Machine-learning estimates, not calculations

film of trigonal PtSe₂(0001) on orthorhombic ZrSi(001) | estimated r2SCAN+rVV10 | W_sep: 1.26 J m⁻²
P4/mmm FePt(001) on Pm-3m LuMg(100) | estimated r2SCAN+rVV10 | W_sep: 3.91 J m⁻²
film of fcc Cu(110) on cubic ErAuSn(110) | estimated r2SCAN+rVV10 (remark: this method failed a lab check: work of separation) | W_sep: 2.62 J m⁻²
film of cubic ErSb(100) on MAX-phase Zr₂InN(0001) | estimated r2SCAN+rVV10 | W_sep: 2.44 J m⁻²
Pnma CaSnO3(001) on Fd-3m Si(110) | estimated r2SCAN+rVV10 | W_sep: 2.67 J m⁻²
film of hexagonal Nb₂AlC(0001) on rhombohedral SrCN₂(112̄0) | estimated r2SCAN+rVV10 (remark: this method failed a lab check: work of separation) | W_sep: 1.31 J m⁻²
film of hexagonal MoP(101̄0) on cubic Hg₃S₂Cl₂(100) | estimated r2SCAN+rVV10 (remark: this method failed a lab check: work of separation) | W_sep: 0.99 J m⁻²
film of orthorhombic P(010) on orthorhombic Na₂S₅(110) | estimated r2SCAN+rVV10 | W_sep: 0.18 J m⁻²
film of D0a Cu₃Al(100) on rhombohedral Ni₃C(101̄4) | estimated r2SCAN+rVV10 | W_sep: 3.64 J m⁻²
film of β-Co(110) on trigonal Ac₂O₃(011̄1) | estimated r2SCAN+rVV10 (remark: this method failed a lab check: work of separation) | W_sep: 1.43 J m⁻²
film of tetragonal MnIr(110) on rhombohedral RbNdSe₂(101̄4) | estimated r2SCAN+rVV10 (remark: this method failed a lab check: work of separation) | W_sep: 1.39 J m⁻²
film of cubic TiW(110) [bcc (110)] on orthorhombic Ir₂Si(001) | estimated r2SCAN+rVV10 | W_sep: 4.93 J m⁻²
V(110)/MoO₃(100) interface | estimated r2SCAN+rVV10 (remark: this method failed a lab check: a work of adhesion's change between two substrates) | W_sep: 4.15 J m⁻²
film of anti-ThCr2Si2-type Gd₂BiO₂(001) on H-phase Ti₂AlN(0001) | estimated r2SCAN+rVV10 | W_sep: 3.2 J m⁻²
film of B1 MgO(100) on orthorhombic OsAs₂(101) | estimated r2SCAN+rVV10 | W_sep: 0.66 J m⁻²
film of hexagonal Ru(101̄1) on rhombohedral RbNdS₂(101̄1) | estimated r2SCAN+rVV10 (remark: this method failed a lab check: work of separation) | W_sep: 1.33 J m⁻²
film of hexagonal Zr₅Si₃(0001) on hexagonal SrIn₂P₂(0001) | estimated r2SCAN+rVV10 (remark: this method failed a lab check: work of separation) | W_sep: 2.47 J m⁻²
Mg(0001)/BaO-ended BaSnO₃(001) interface | estimated r2SCAN+rVV10 (remark: this method failed a lab check: a work of adhesion's change between two substrates) | W_sep: 0.69 J m⁻²
film of CrB-type NiB(110) on tetragonal PbClF(001) | estimated r2SCAN+rVV10 (remark: this method failed a lab check: work of separation) | W_sep: 0.73 J m⁻²
film of body-centered cubic V(100) on cubic CaTe(100) | estimated r2SCAN+rVV10 (remark: this method failed a lab check: work of separation) | W_sep: 1.08 J m⁻²
film of cubic HoTl(100) on GaSe(0001) (P6₃/mmc) | estimated r2SCAN+rVV10 (remark: this method failed a lab check: work of separation) | W_sep: 1.27 J m⁻²
film of cubic GaAs(110) on orthorhombic Al₂TiO₅(010) | estimated r2SCAN+rVV10 | W_sep: 0.38 J m⁻²
film of inverse perovskite Ti₃InN(100) on body-centered cubic Na(110) | estimated r2SCAN+rVV10 | W_sep: 0.97 J m⁻²
film of orthorhombic ScGe(010) on tetragonal Ba₂PbO₄(112) | estimated r2SCAN+rVV10 (remark: this method failed a lab check: work of separation) | W_sep: 2.77 J m⁻²